A fitted model's guesses (not calculations).

ML-r2SCAN run on orthorhombic V₃Nb₉Sb₁₂Se₄ [Cmc2₁] finished: average linear thermal expansion coefficient at 300 K = 8.9 ppm/K
ML-r²SCAN, quasi-harmonic to first order run on orthorhombic Pt₅Rh [Cmmm] finished: mean linear thermal expansion coefficient at 300 K from r2SCAN = 9.3 ppm/K
ML-r2SCAN run on monoclinic CuAs₂O₄ [P2₁] finished: average linear thermal expansion coefficient at 300 K = 16.1 ppm/K
ML-r²SCAN, quasi-harmonic to first order run on orthorhombic LuBaLiO₃ [Pbcn] finished: mean linear thermal expansion coefficient at 300 K from r2SCAN = 12.6 ppm/K
ML-r²SCAN, quasi-harmonic to first order run on monoclinic Ho₆Rb₄Si₈O₂₇ [C2/m] finished: mean linear thermal expansion coefficient at 300 K from r2SCAN = 5.1 ppm/K
ML-r²SCAN, quasi-harmonic to first order run on monoclinic Pb₃Al₂La₂ [C2/m] finished: mean linear thermal expansion coefficient at 300 K from r2SCAN = 15.1 ppm/K
ML-r²SCAN, quasi-harmonic to first order run on Mn2Sr5 [C2/c] finished: mean linear thermal expansion coefficient at 300 K from r2SCAN = 19.4 ppm/K
ML-r²SCAN, quasi-harmonic to first order run on spinel Co₂MgO₄ finished: mean linear thermal expansion coefficient at 300 K from r2SCAN = 4.7 ppm/K
ML-r²SCAN, quasi-harmonic to first order run on LiAl6Ga2Ni4 [C2/m] finished: mean linear thermal expansion coefficient at 300 K from r2SCAN = 12.7 ppm/K
ML-r²SCAN, quasi-harmonic to first order run on orthorhombic ReTb₃O₇ [Amm2] finished: mean linear thermal expansion coefficient at 300 K from r2SCAN = 6.0 ppm/K
ML-r2SCAN run on La4Ni26GePd [P-6m2] finished: average linear thermal expansion coefficient at 300 K = 11.4 ppm/K
ML-r2SCAN run on YPdIn [P-62m] finished: average linear thermal expansion coefficient at 300 K = 13.2 ppm/K
ML-r²SCAN, quasi-harmonic to first order run on AuAsO3 [Pnna] finished: mean linear thermal expansion coefficient at 300 K from r2SCAN = 14.2 ppm/K
ML-r2SCAN run on monoclinic ScLaSr₂O₅ [P2₁] finished: average linear thermal expansion coefficient at 300 K = 10.8 ppm/K
ML-r²SCAN, quasi-harmonic to first order run on orthorhombic Ni₆Ga₂Zn₅Sc₂Zr₂ [Cmcm] finished: mean linear thermal expansion coefficient at 300 K from r2SCAN = 12.5 ppm/K
ML-r²SCAN, quasi-harmonic to first order run on orthorhombic Ti₂CaO₅ [Cmcm] finished: mean linear thermal expansion coefficient at 300 K from r2SCAN = 7.2 ppm/K
ML-r2SCAN run on orthorhombic HfZn₂O₄ [Pbcn] finished: average linear thermal expansion coefficient at 300 K = 6.1 ppm/K
ML-r²SCAN+rVV10, quasi-harmonic to first order run on rhombohedral Pd₃Ag₂ZnCaBa [R3m] finished: mean linear thermal expansion coefficient at 300 K from r2SCAN = 16.0 ppm/K
ML-r²SCAN, quasi-harmonic to first order run on hexagonal Ga₃Ti₁₂Ge [P6̄m2] finished: mean linear thermal expansion coefficient at 300 K from r2SCAN = 9.1 ppm/K
ML-r2SCAN run on rhombohedral IrCo₂Fe₈Zr₅O₂ [R3m] finished: average linear thermal expansion coefficient at 300 K = 8.6 ppm/K
ML-r²SCAN, quasi-harmonic to first order run on monoclinic Ag₂CuZn₈Mn₂Sc₃ [C2/m] finished: mean linear thermal expansion coefficient at 300 K from r2SCAN = 16.6 ppm/K
ML-r²SCAN, quasi-harmonic to first order run on tetragonal Zr₂Ti₃Si₄ [P4₁2₁2] finished: mean linear thermal expansion coefficient at 300 K from r2SCAN = 7.8 ppm/K
ML-r²SCAN+rVV10, quasi-harmonic to first order run on monoclinic InRbLi₂Sb₂ [P2₁] finished: mean linear thermal expansion coefficient at 300 K from r2SCAN = 21.2 ppm/K
ML-r²SCAN, quasi-harmonic to first order run on tetragonal Ga₅Zn₃Ba₂ [P4̄m2] finished: mean linear thermal expansion coefficient at 300 K from r2SCAN = 18.8 ppm/K